Surrogate-model predictions

Compound & Functional & Work of separation (WoS) [J m⁻²] \\
\hline
Pm-3m ScPt(110) on I-4 Ni3P(101) & ML-predicted r2SCAN+rVV10 & 3.06 \\
trigonal boron oxide (01-11) deposited on tetragonal AlInAs2(100) [zincblende (110)] & ML-predicted r2SCAN+rVV10 & 0.25 \\
P63/mmc Zr(0001) on P-3m1 Ta2C(0001) & ML-predicted r2SCAN+rVV10 & 5.02 \\
orthorhombic FeAl6(111) deposited on AlB2-type yttrium disilicide (11-20) & ML-predicted r2SCAN+rVV10 & 1.67 \\